Surrogate-model predictions

{"formula": "romarchite (SnO)", "case": "Si on O's site next to Y on Sn's site", "xc": "ML-HSE06", "remark": "shallow levels aren't counted", "thermodynamic charge transition level (+3/+2) from the valence band [eV]": 0.11}
{"formula": "HfZrO4", "sg": "Pc", "case": "Ta_Hf-Li_i complex, an ordered alloy", "xc": "ML-estimated HSE06", "remark": "shallow levels aren't counted", "ε(-3/-4) referenced to the valence band edge [eV]": 5.39}
{"formula": "rutile SnO2", "case": "Na on Sn's site next to Sb on Sn's site", "xc": "surrogate HSE06", "remark": "shallow levels aren't counted", "ε(0/-1) above the valence band maximum [eV]": 0.89}
{"formula": "bulk 2H-WS2", "case": "Na in place of one W atom paired with a Cr atom at an interstitial site", "xc": "ML-HSE06", "remark": "shallow levels aren't counted", "ε(+1/0) above the valence band maximum [eV]": 0.11}
{"formula": "2H-AlN", "case": "Fe in place of one Al atom next to a V_N vacancy", "xc": "ML-estimated HSE06", "remark": "shallow levels aren't counted", "ε(+3/+2) above the valence band maximum [eV]": 0.39}
{"formula": "wurtzite BeO", "case": "Ag on Be's site next to interstitial O", "xc": "ML-HSE06", "remark": "shallow levels aren't counted", "transition level above valence band (0/-1) [eV]": 2.75}
{"formula": "hafnon (HfSiO4)", "case": "interstitial Co next to interstitial H", "xc": "ML-estimated HSE06", "remark": "shallow levels aren't counted", "transition level above valence band (-1/-2) [eV]": 6.42}
{"formula": "4H-SiC", "case": "Bi substituting for C paired with one Co atom in an interstitial position at nearest-neighbour distance", "xc": "ML-HSE06", "remark": "shallow levels aren't counted", "ε(+1/0) − E_V [eV]": 2.04}
{"formula": "hexagonal La2O3", "case": "N_O-Li_i pair", "xc": "estimated HSE06", "remark": "shallow levels aren't counted", "location of ε(+1/0) above the valence band edge [eV]": 2.02}
{"formula": "α-Al2O3", "case": "Li_Al substitution next to Zn substituting for Al", "xc": "estimated HSE06", "remark": "shallow levels aren't counted", "transition level for +1/0 relative to the VBM [eV]": 0.69}
{"formula": "zinc-blende GaP", "sg": "F-43m", "case": "complex of Na on the Ga site and Zn on the Ga site", "xc": "ML-HSE06", "remark": "shallow levels aren't counted", "energy of the -2/-3 transition above the valence band top [eV]": 1.1}
{"formula": "β-Ga2O3", "case": "P-on-O substitution as a nearest neighbour of Mg at a site normally held by Ga", "xc": "ML-HSE06", "remark": "shallow levels aren't counted", "thermodynamic charge transition level (-1/-2) from the valence band [eV]": 3.23}